Estimates from a network trained on simulations for possibly hypothetical materials (not simulated directly)

ZrAl2Ge (P6/mmm) | ML-DFT-r2SCAN | G: 58 GPa
AcNb4O6 (P4/mmm) | ML-DFT-r2SCAN | G: 119 GPa
Sc2Cr3O12 (Pbcn) | ML-DFT-r2SCAN | G: 23.8 GPa
SrPd2SnP (P4/nmm) | ML-DFT-r2SCAN | G: 32.8 GPa